Surrogate-model predictions

| crystal | theory | remark | result |
|---|---|---|---|
| strontium oxide (110)/magnesium(0001) interface | ML-r2SCAN+rVV10 | this method failed a lab check: a work of adhesion's change between two substrates | reversible work per unit area to separate the interface into two free surfaces 1.34 J/m^2 |
| cubic yttrium phosphide (100) on a cubic scandium monoselenide (100) substrate | ML-r2SCAN+rVV10 | - | work per unit area to separate the interface into two free surfaces 1.49 J/m^2 |
| Pna21 BeSiN2(010) on I-42m Ag2BaGeS4(001) | ML-r2SCAN+rVV10 | - | work per unit area to separate the interface into two free surfaces 1.07 J/m^2 |
| zirconium nitride (110)/Cu₃Au(111) interface | ML-r2SCAN+rVV10 | this method has passed no lab check, and failed one on pairs that react | reversible work per unit area to separate the interface into two free surfaces 2.76 J/m^2 |
| Nb-terminated Nb₂AlC(0001)/iron(110) interface | ML-r2SCAN+rVV10 | this method has passed no lab check, and failed one on pairs that react | reversible work per unit area to separate the interface into two free surfaces 5.1 J/m^2 |
| P42/mnm CoGa3(111) on P42/mnm FeGa3(111) | ML-r2SCAN+rVV10 | this method failed a lab check: work of separation | work per unit area to separate the interface into two free surfaces 2.44 J/m^2 |
| hexagonal cadmium(0001) on a cubic TiRe(100) substrate | ML-r2SCAN+rVV10 | - | work per unit area to separate the interface into two free surfaces 2.84 J/m^2 |
| tetragonal diplatinum silicide (101) on a monoclinic hafnium triselenide (101) substrate | ML-r2SCAN+rVV10 | this method failed a lab check: work of separation | work per unit area to separate the interface into two free surfaces 1.03 J/m^2 |
| cubic TiIr₃(100) on a monoclinic arsenic telluride (001) substrate | ML-r2SCAN+rVV10 | this method failed a lab check: work of separation | work per unit area to separate the interface into two free surfaces 3 J/m^2 |
| cubic niobium(100) on a cubic ruthenium monosilicide (110) substrate | ML-r2SCAN+rVV10 | this method failed a lab check: work of separation | work per unit area to separate the interface into two free surfaces 4.77 J/m^2 |
| tetragonal pentatungsten trisilicide (110) on a monoclinic niobium diantimonide (101̄) substrate | ML-r2SCAN+rVV10 | - | work per unit area to separate the interface into two free surfaces 2.28 J/m^2 |
| cubic YRh₂(110) on a cubic aluminum antimonide (110) substrate | ML-r2SCAN+rVV10 | this method failed a lab check: work of separation | work per unit area to separate the interface into two free surfaces 2.62 J/m^2 |
| W-terminated ditungsten boride (001)/cadmium(0001) interface | ML-r2SCAN+rVV10 | this method has passed no lab check, and failed one on pairs that react | reversible work per unit area to separate the interface into two free surfaces 2.62 J/m^2 |
| monoclinic CuAl(112̄) on a hexagonal niobium diselenide (0001) substrate | ML-r2SCAN+rVV10 | - | work per unit area to separate the interface into two free surfaces 1.25 J/m^2 |
| Sn(100) on VSi-ended V3Si(001) (A15 structure) | ML-r2SCAN+rVV10 | this method has passed no lab check, and failed one on pairs that react | reversible work per unit area to separate the interface into two free surfaces 2.41 J/m^2 |
| Pnma SrCaGe(001) on R3m KNO3(11-20) | ML-r2SCAN+rVV10 | - | work per unit area to separate the interface into two free surfaces 1.04 J/m^2 |
| hexagonal sodium arsenide (0001) on a hexagonal cadmium sulfide (0001)B substrate | ML-r2SCAN+rVV10 | - | work per unit area to separate the interface into two free surfaces 1.2 J/m^2 |
| cubic MgPd(111) on a trigonal barium magnesium niobate (0001) substrate | ML-r2SCAN+rVV10 | this method failed a lab check: work of separation | work per unit area to separate the interface into two free surfaces 1.81 J/m^2 |
| Y-terminated yttrium diboride (112̄1)/strontium(111) interface | ML-r2SCAN+rVV10 | this method has passed no lab check, and failed one on pairs that react | reversible work per unit area to separate the interface into two free surfaces 1.1 J/m^2 |
| cubic gold(111) on a tetragonal NbRu(110) substrate | ML-r2SCAN+rVV10 | - | work per unit area to separate the interface into two free surfaces 3.44 J/m^2 |
| cubic Cu₃Au(100) on a cubic PdCu₃(111) substrate | ML-r2SCAN+rVV10 | - | work per unit area to separate the interface into two free surfaces 3.48 J/m^2 |
| cubic LaMg₃(111) on an orthorhombic barium disilicate (100) substrate | ML-r2SCAN+rVV10 | this method failed a lab check: work of separation | work per unit area to separate the interface into two free surfaces 0.93 J/m^2 |
| monoclinic Nb₂Se₃(101̄) on a cubic ruthenium aluminide (100) substrate | ML-r2SCAN+rVV10 | - | work per unit area to separate the interface into two free surfaces 2.57 J/m^2 |
| orthorhombic calcium stannate (100) on a cubic platinum diphosphide (110) substrate | ML-r2SCAN+rVV10 | - | work per unit area to separate the interface into two free surfaces 2.4 J/m^2 |